Compound, Space group, Case, Method, Remark, Result
AgHg2GaSe4, I-4, (110) surface, ML-DFT-r2SCAN, -, surface energy γ 0.29 J m⁻²
tetragonal Al3Tl2SbS8, "I4mm, tetragonal", -, ML-DFT-r2SCAN, -, average electron effective mass 1.20 m₀
TlI, Pm-3m, -, ML-DFT-PBEsol, -, shear modulus G 9.0 GPa
Ag (elemental silver), -, dilute Rh solute, ML-DFT-r2SCAN, -, enthalpy of solution from the pure element 0.75 eV
monoclinic CoCaGe2O6, "C2/c, monoclinic", -, ML-DFT-r2SCAN, -, shear modulus G 52 GPa
"interface of GaAsSb (Sb content 68.75%) with Cd0.375Mg0.625S0.125Se0.875, strained to Zn0.625Cd0.375Se (001)", -, -, ML-HSE06 + spin-orbit coupling, this method failed a lab check, conduction band step from GaAs0.3125Sb0.6875 to Cd0.375Mg0.625S0.125Se0.875 -0.11 eV
tetragonal BeCs3F5, "I4/mcm, tetragonal", -, ML-DFT-r2SCAN, -, average electron effective mass 0.48 m₀
Au2Pb/α-Ga2O3 (0001) stack, -, -, ML-DFT-r2SCAN, -, specific interface energy γ_i 0.99 J m⁻²
monoclinic InAs3O9, "P21/c, monoclinic", at 300 K, ML-DFT-r2SCAN, -, isotopically pure lattice thermal conductivity 1.83 W m-1 K-1
ML MoS2–Al0.9Lu0.1O1.5 interface, -, -, ML-r2SCAN with hybrid band edges, a learned potential made the glass; this method failed a lab check, "conduction band offset (CBO, Al0.9Lu0.1O1.5 relative to MoS2) 2.36 eV"
CrTcF6, I4/mmm, -, ML-DFT-HSE06, -, predicted energy gap 2.68 eV
Sr7Y6TeF30, R-3, -, ML-DFT-HSE06, -, predicted energy gap 5.55 eV
trigonal MgBa3Sb2O9, "P-3m1, trigonal", -, ML-DFT-r2SCAN, -, average electron effective mass 0.260 m₀
a-Hf0.96Sc0.04O1.98, -, -, ML-DFT-r2SCAN, a learned potential made the glass, dielectric constant κ (static) 19.3
"film of Ta3Re on Al2O3, with 7 O/nm² at the interface", -, -, ML-DFT-r2SCAN, a learned potential made the glass, rigid work of separation 2.22 J m⁻²
CoAl (110) on rutile-type SnO2 (110), -, -, ML-r2SCAN+rVV10, this method failed a lab check, interface separation energy 1.99 J m⁻²
MgGeAs2, I-42d, interstitial As, ML-DFT-HSE06, further charges may be stable, donor level (+/0) above E_v 0.64 eV
Sr3FeIrO6, R-3c, "neutral Sr vacancy, Sr-rich", ML-r2SCAN+U, -, ΔE_f 5.66 eV
monolayer MoSe2 on In(001), -, -, ML-r2SCAN+rVV10 with HSE06 band edges, this method failed a lab check, n-type Schottky barrier height 0.53 eV
monoclinic Cd(N3)2 (cadmium azide), "P21/c, monoclinic", -, ML-HSE06+D3, -, predicted energy gap 4.56 eV
In0.3125Al0.6875P/GaAs on GaAs(110), -, -, ML-HSE06 + spin-orbit coupling, this method failed a lab check, valence band step from GaAs to In0.3125Al0.6875P -0.82 eV
CuPd (110) on olivine-type BeAl2O4 (100), -, -, ML-r2SCAN+rVV10 with HSE06 band edges, -, n-type Schottky barrier height 5.52 eV
orthorhombic Sn2Au13Zr5, "Immm, orthorhombic", -, ML-DFT-r2SCAN, -, bulk modulus 139 GPa
"P-6m2 GaSe(0001) on Fm-3m Au(100), fit 4", -, -, ML-r2SCAN+rVV10, this method failed a lab check, work of separation per unit area 0.64 J m⁻²